# Surrogate-model predictions for possibly hypothetical materials

We ran an ML model of a dielectric-dependent hybrid + spin-orbit coupling on LaAlO3/NaTaO3 on YScO3(001) (remark: this method failed a lab check) and found that its conduction band offset E_c(NaTaO₃) − E_c(LaAlO₃) is -1.33 eV. We ran ML-r²SCAN on KLuMnTe₃ (Cmcm) and found that its effective mass of a hole (m*_h) is 0.97 m₀. When a magnesium titanate(101̄4) slab (R3̄) (from the bulk band edges) is calculated with ML-HSE, the valence band maximum below the vacuum level is 8.46 eV. We ran ML-DD-RSH-CAM on O on P's site in Cu4SnP10 (R3m) (remark: further charges may be stable) and found that its (1+/0) charge transition level above the VBM is 0.94 eV. When I4/mcm CoSn2(100) on Fm-3m Na2Se(111) is calculated with ML-r2SCAN+rVV10 with HSE06 band edges (remark: this method failed a lab check), the electron Schottky barrier is 1.26 eV. We ran ML-r²SCAN on amorphous Si82Hf13Ge5 oxide (remark: a learned potential made the glass) and found that its DC dielectric constant is 4.79. We ran ML-r2SCAN+U on Cu2GaRhO4 (P-3m1) and found that its effective mass of a hole (m*_h) is 3.4 m₀. When Li₂HgPoO₄ (Pc) is calculated with ML-HSEsol, the enthalpy of formation is -1.20 eV per atom. When the (11-20) surface of Ti5VCrBi (R3m) is calculated with ML-r²SCAN, the r2SCAN-calculated oxygen adsorption energy ΔE_O is -3.49 eV. When In0.5Al0.0625Ga0.4375As/Al0.5625Ga0.4375As0.25Sb0.75 on InP(001) is calculated with ML-HSE06 + spin-orbit coupling (remark: this method failed a lab check), the conduction band offset E_c(Al₀.₅₆₂₅Ga₀.₄₃₇₅As₀.₂₅Sb₀.₇₅) − E_c(In₀.₅Al₀.₀₆₂₅Ga₀.₄₃₇₅As) is 0.91 eV. When Sn substituting for Sb in Ba₂SrSb₄ (Fdd2) is calculated with ML-r2SCAN+rVV10 with HSE06 band edges (remark: further charges may be stable), the (0/1-) charge transition level above the VBM is 0.52 eV. We ran ML-r²SCAN on AcAl₂ (P6/mmm) and found that its K_0 is 59 GPa. When Mg₃Mo₂O₈(TeO₃) (C2/m) is calculated with ML-r2SCAN+U, the static ε_r is 10.0. We ran ML-HSE06 + spin-orbit coupling on the interface of gallium nitride with In₀.₀₆₂₅Al₀.₆₈₇₅Ga₀.₂₅N, coherently strained to (101̄0)-oriented GaN (remark: this method failed a lab check) and found that its valence band offset E_v(GaN) − E_v(In₀.₀₆₂₅Al₀.₆₈₇₅Ga₀.₂₅N) is 0.36 eV. When C18H18BHfO (P-1) is calculated with ML-r2SCAN+rVV10, the enthalpy of formation is -0.14 eV per atom. When Ag3Re on amorphous HfO2 is calculated with ML-r²SCAN (remark: a learned potential made the glass; this method failed a lab check), the effective work function (EWF) is 4.02 eV. We ran ML-DFT-LDA on the (111) surface of PAg (Pm-3m) and found that its E_vac − E_F is 5.05 eV. When the (20-21) surface of Ag2NbVS4 (P-6m2) is calculated with ML-r²SCAN, the E_vac − E_F is 4.78 eV. We ran ML-r2SCAN+rVV10 with HSE06 band edges on the rhombohedral KPrO₂(0001)/hexagonal molybdenum diselenide (0001) heterojunction (remark: 4f levels left out) and found that its valence band offset E_v(KPrO₂) − E_v(MoSe₂) is 0.39 eV. When Y5Sn3 on Ga2AsP(001) is calculated with ML-r²SCAN, the interface energy per unit area is -0.92 J/m2. We ran ML-r2SCAN+rVV10 on RbCa₂ScCl₈ (P1̄) and found that its electron effective mass m* is 12.4 m₀. When GaN/In0.1875Al0.1875Ga0.625N on Al0.375Ga0.625N(10−10) is calculated with ML-HSE06 + spin-orbit coupling (remark: this method failed a lab check), the valence band offset E_v(GaN) − E_v(In₀.₁₈₇₅Al₀.₁₈₇₅Ga₀.₆₂₅N) is -0.08 eV. We ran ML-r2SCAN+rVV10 with HSE06 band edges on cubic MgSe₂(100) contacted by trigonal Sb₂Te(0001) (remark: this method failed a lab check) and found that its electron Schottky barrier is 1.25 eV. When a neutral vacant In site in In₄Sb₃S (I4̄2m) (In-rich chemical potentials) is calculated with ML-r2SCAN+rVV10, the defect formation energy is -0.21 eV. We ran ML-r2SCAN+rVV10 on sulfur dissolved at low concentration in bismuth (R3̄m) and found that its solution enthalpy referenced to the pure solute element is 0.30 eV. When UMo2O8 (Pban) is calculated with ML-r2SCAN+U and HSE06, the high-frequency dielectric constant is 4.74. We ran ML-r2SCAN+U on zinc selenite (P2₁/m) and found that its estimated bandgap is 4.01 eV. We ran ML-r²SCAN on a dilute Ti solute in W (Pm-3n) and found that its solution enthalpy referenced to the pure solute element is -0.39 eV. We ran ML-r²SCAN on the Zr₂Ga/cadmium sulfide (0001) metal-semiconductor junction and found that its interface energy per unit area is -1.16 J/m2. When Y substituting for Rb in Rb₄SiTe₄ (P4₂/nmc) is calculated with ML-r2SCAN+rVV10 with HSE06 band edges (remark: further charges may be stable), the (0/1-) charge transition level above the VBM is 2.24 eV. We ran ML-r2SCAN+rVV10 on CrSi2-type tantalum digermanide (0001) grown on β-Ta₂N(112̄1̄) (remark: this method failed a lab check) and found that its work of separation per unit area is 3.99 J/m2. When Nb(110) on InTaO4(010) (wolframite structure) is calculated with ML-r2SCAN+rVV10 with HSE06 band edges, the electron Schottky barrier is 1.15 eV.